Estimated by a model fitted to DFT

[estimated HSE06] HfO2 (Pca21), C on O's site next to interstitial Co: binding energy Eb for (C_O–Coᵢ)••• from C_O•• + Coᵢ• (positive = bound) = 0.84 eV